Estimated by a model fitted to DFT

ML-r2SCAN+rVV10 gives Bi3Se4(0001)/hexagonal Si3N4(0001) (remark: this method failed a lab check: work of separation) a work of separation of 1 J/m².
ML-r2SCAN+rVV10 gives Ag(001) on MgF2(101) (rutile structure) (remark: this method failed a lab check: a work of adhesion's change between two substrates) a work of separation of 0.5 J/m².
ML-r2SCAN+rVV10 gives YSi(001)/SrMg(100) a work of separation of 1.6 J/m².
ML-r2SCAN+rVV10 predicts that AgGaS2(101)/MgSiAs2(101) has a work of separation of 0.8 J/m².
ML-r2SCAN+rVV10 gives Cmc21 Ag2GeS3(100) on F-43m ScPtSb(110) a work of separation of 1.2 J/m².
ML-r2SCAN+rVV10 predicts that P42/mnm RuO2(110) on Fm-3m BaO(100) (remark: this method failed a lab check: work of separation) has a work of separation of 1 J/m².
ML-r2SCAN+rVV10 gives NbB2(0001)/tetragonal MoO2(100) a work of separation of 3.9 J/m².
ML-r2SCAN+rVV10 gives CoAl(110) on SrF2(111) (fluorite structure) (remark: this method failed a lab check: a work of adhesion's change between two substrates) a work of separation of 0.4 J/m².
ML-r2SCAN+rVV10 predicts that Ni2Si(100)/TaN(10-10) (P-62m) has a work of separation of 3.9 J/m².
ML-r2SCAN+rVV10 predicts that Zr5Si3(0001)/Sc5Ge3(0001) has a work of separation of 3.6 J/m².
ML-r2SCAN+rVV10 predicts that Cmcm CaAg(001) on Cmc21 BaZnF4(110) (remark: this method failed a lab check: work of separation) has a work of separation of 1.5 J/m².
ML-r2SCAN+rVV10 predicts that P63/mmc PdTe(10-10) on Cmcm DyCl3(010) (remark: this method failed a lab check: work of separation) has a work of separation of 0.2 J/m².
ML-r2SCAN+rVV10 predicts that Fm-3m Cu(110) on P213 RhSi(110) has a work of separation of 3 J/m².
ML-r2SCAN+rVV10 predicts that Ta2AlC(0001)/Tc(10-10) has a work of separation of 5.9 J/m².
ML-r2SCAN+rVV10 gives MgS(100)/GeF2(100) a work of separation of 0.5 J/m².
ML-r2SCAN+rVV10 gives I4/mmm BaO2(001) on Pnma BeAl2O4(101) a work of separation of 1 J/m².
ML-r2SCAN+rVV10 gives Ag(100)/CoAsS(010) (remark: this method failed a lab check: work of separation) a work of separation of 1.3 J/m².
ML-r2SCAN+rVV10 predicts that P42/nmc HfO2(101) on R-3m NiCl2(0001) has a work of separation of 0.4 J/m².
ML-r2SCAN+rVV10 predicts that Zr2InN(10-10)/NdCd(110) has a work of separation of 1.5 J/m².
ML-r2SCAN+rVV10 predicts that Na(110) deposited on LiYF4(112) (remark: this method failed a lab check: a work of adhesion's change between two substrates) has a work of separation of 0.4 J/m².
ML-r2SCAN+rVV10 gives Fm-3m Au(110) on P63/mcm Y5Si3(10-10) a work of separation of 3.5 J/m².
ML-r2SCAN+rVV10 predicts that Co2MnSi(110)/Sr2Nb2O7(010) (remark: this method failed a lab check: work of separation) has a work of separation of 1 J/m².
ML-r2SCAN+rVV10 gives Pm-3m LiTl(110) on F-43m GaSb(110) (remark: this method failed a lab check: work of separation) a work of separation of 1 J/m².
ML-r2SCAN+rVV10 predicts that Ge2ON2(110)/AlO2H(100) has a work of separation of 0.8 J/m².
ML-r2SCAN+rVV10 predicts that SrNb4O6(001)/Ba3MgNb2O9(10-12) (remark: this method failed a lab check: work of separation) has a work of separation of 1 J/m².
ML-r2SCAN+rVV10 gives P-6m2 WC(10-11) on Cmcm ZrGe2(001) a work of separation of 3.5 J/m².
ML-r2SCAN+rVV10 predicts that Im-3m Fe(110) on Cmcm ZrTe5(010) has a work of separation of 1.4 J/m².
ML-r2SCAN+rVV10 gives Ca(111) deposited on Al-terminated AlB2(0001) (remark: this method has passed no lab check, and failed one on pairs that react) a work of separation of 1.5 J/m².
ML-r2SCAN+rVV10 gives Pt2Si(100)/Nb3B4(001) a work of separation of 3.9 J/m².
ML-r2SCAN+rVV10 predicts that P21/m MoTe2(001) on Pnma BaCu2Se2(001) (remark: this method failed a lab check: work of separation) has a work of separation of 0.5 J/m².
ML-r2SCAN+rVV10 predicts that ZrRh3(110)/ZrGeTe4(010) (remark: this method failed a lab check: work of separation) has a work of separation of 2.3 J/m².
ML-r2SCAN+rVV10 gives LiTl(110)/Nb3S4(10-10) a work of separation of 1.4 J/m².